Estimates, from a fitted model

Table. ML-estimated bandgap [electronvolts].
Mn4As2Br3, 2.16
Pb2W0.25Mo0.75O5, 3.85
Hf0.9Cu0.1S2, 1.58
BaTi0.46Zr0.54O3, 3.33
Fe(InSe2)3, 1.33
EuCd2Sb0.8P1.2, 0.87
Bi24AlO39, 3.10
Sr2.8Co0.2Bi1.06N0.97O0.05, 0.64
SrRh2O4, 1.69
Cd2Ni2B6O13, 4.16
Rh0.23In0.02Ga0.75N, 2.12
Ge3Se4, 1.70
Ce4GaLaS9, 1.87
Be0.03Ga0.98Te0.02As0.97, 1.41
LaGaCe0.04P1.96, 0.93
Ba2Sc2O5 [Ima2], 4.63
PrCaO3, 4.37
Sr6Se5S0.94O0.06, 3.70
LiHf0.14W1.86O6, 3.57
MoS0.3O2.7, 2.23
CdLiBS3, 3.37
Mg3WN4 [C2/c], 3.31
Al0.9GaIn0.1S4Zn, 3.77
K2Ti3TlReO11, 2.66